| Formula | Symmetry | System | Theory | Remark | Result |
|---|---|---|---|---|---|
| Mg2PtCu | P4/mmm, #123 | (112) facet | ML-r²SCAN | - | specific surface energy 1.2 J m-2 |
| amorphous HfO2-La2O3-Y2O3 (molar ratio 81.7:9.5:8.9) | - | - | ML-r²SCAN+rVV10 | a learned potential made the glass | mass density 8.3 g cm⁻³ |
| Y2Au on β-Ga2O3(100) | - | - | ML-r²SCAN | - | interface energy E_int -5.4 J m-2 |
| LaY2In3N6 | C2/c, #15 | - | ML-r²SCAN | - | incompressibility 141 GPa |
| Sc3Bi2Te | I4/mmm | (001) surface | ML-r²SCAN+rVV10 | - | specific surface energy 0.6 J m-2 |
| I41md TaAs(001) on Pnma Sb2S3(100) | - | - | ML-r²SCAN+rVV10 with HSE06 band edges | this method failed a lab check | Schottky barrier Φ_n 0.9 eV |
| NaSbO3/CaZr0.75Ti0.25O3 (substrate: LaAl0.5Ga0.5O3(001)) | - | - | an ML model of a dielectric-dependent hybrid with spin–orbit coupling | this method failed a lab check | hole barrier from the first layer into the second layer -0.8 eV |
| orthorhombic ZrSi2(010) grown on cubic MgSc2S4(110) | - | - | ML-r²SCAN+rVV10 | this method failed a lab check | separation work 1.4 J m-2 |